Surrogate-model predictions

[estimated HSE06] baddeleyite-type HfO2, nearest-neighbor pair of a Ti atom occupying a Hf site and a Li atom occupying a Hf site (remark: shallow levels aren't counted): location of ε(+1/0) above the valence band edge = 0.67 eV